Surrogate-model predictions

| compound | symmetry | system | theory | result |
|---|---|---|---|---|
| hafnium oxide | Pca21, No. 29 | complex formed by a lanthanum-on-hafnium substitution and a lutetium-on-hafnium substitution | ML-HSE06 | binding energy E_b (energy cost of separating the pair) for Fermi level in the middle of the gap -0.13 eV |
| cubic diamond (carbon) | - | complex formed by a substitutional potassium impurity and a substitutional oxygen impurity | estimated HSE06 | binding energy E_b (energy cost of separating the pair) for (K_C–O_C)[-3] from K_C[-3] + O_C[0] 5.13 eV |
| 4H-silicon carbide | - | complex formed by a bismuth-on-carbon substitution and a fluorine-on-silicon substitution | ML-predicted HSE06 | binding energy E_b (energy cost of separating the pair) for (Bi_C–F_Si)[-2] from Bi_C[-1] + F_Si[-1] 3.92 eV |
| zinc-blende SiGe | F-43m, No. 216 | complex formed by an aluminum-on-germanium substitution and a chromium-on-germanium substitution, ordered alloy structure | ML-predicted HSE06 | binding energy E_b (energy cost of separating the pair) for (Al_Ge–Cr_Ge)[-1] from Al_Ge[-1] + Cr_Ge[0] 0.07 eV |
| cuprite (cuprous oxide) | - | complex formed by a phosphorus-on-copper substitution and a scandium-on-copper substitution | ML-HSE06 | binding energy E_b (energy cost of separating the pair) for (P_Cu–Sc_Cu)[+2] from P_Cu[0] + Sc_Cu[+2] 0.51 eV |
| gallium nitride | - | complex formed by interstitial potassium and interstitial sodium | ML-predicted HSE06 | binding energy E_b (energy cost of separating the pair) for neutral defects -0.31 eV |
| indium phosphide | - | complex formed by a copper-on-indium substitution and a sulfur-on-phosphorus substitution | ML-HSE06 | binding energy E_b (energy cost of separating the pair) for neutral defects 1.73 eV |
| CuAu-type InGaAs2 | - | complex formed by a hafnium-on-gallium substitution and an oxygen-on-arsenic substitution, ordered alloy structure | estimated HSE06 | binding energy E_b (energy cost of separating the pair) for (Hf_Ga–O_As)[+2] from Hf_Ga[+1] + O_As[+1] 0.04 eV |